Machine-learning estimates, not calculations

ML-estimated HSE06 gives Li at a site normally held by Hf paired with In occupying one Hf site at nearest-neighbour distance in monoclinic HfO2 (remark: shallow levels aren't counted) a ε(-2/-4) above the valence band maximum of 2.13 eV.

ML-HSE06 predicts that interstitial Co paired with Ti on the Si sublattice at nearest-neighbour distance in 4H-SiC has a binding energy (positive if they attract) (Ti_Si(-1) + Co_i(0) → Ti_Si–Co_i(-1)) of 1.07 eV.